Estimated by a model fitted to DFT

ML-predicted HSE06 hybrid DFT run on corundum (Al2O3), Al-site As paired with Al-site Hf (remark: shallow levels aren't counted) finished: double acceptor level (-/2-) above Ev = 7.06 eV
ML-estimated HSE06 hybrid DFT run on zinc-blende ZnTe, Te-site F paired with a H interstitial defect (remark: shallow levels aren't counted) finished: transition level (0/2-) above Ev = 2.03 eV
ML-HSE06 hybrid DFT run on m-ZrO2, Zr-site Mg paired with a Co interstitial defect (remark: shallow levels aren't counted) finished: double acceptor level (-/2-) above Ev = 4.35 eV
surrogate HSE06 hybrid DFT run on beta-Ga2O3, Ga-site Ta paired with a Na interstitial defect (remark: shallow levels aren't counted) finished: double donor level (2+/+) above Ev = 3.41 eV
ML-predicted HSE06 hybrid DFT run on monoclinic HfO2 [P21/c], Be on Hf's site next to W on Hf's site (remark: shallow levels aren't counted) finished: transition level (2+/0) above Ev = 0.95 eV
ML-HSE06 hybrid DFT run on cubic diamond (C), substitutional Y impurity paired with a Cl interstitial defect (remark: shallow levels aren't counted) finished: donor level (+/0) above Ev = 1.84 eV
ML-estimated HSE06 hybrid DFT run on antiferrodistortive SrTiO3, Sr-site C paired with Sr-site Ca (remark: shallow levels aren't counted) finished: transition level (2+/0) above Ev = 2.34 eV
surrogate HSE06 hybrid DFT run on 2H-WS2, S-site Si paired with W-site Y (remark: shallow levels aren't counted) finished: acceptor level (0/-) above Ev = 0.65 eV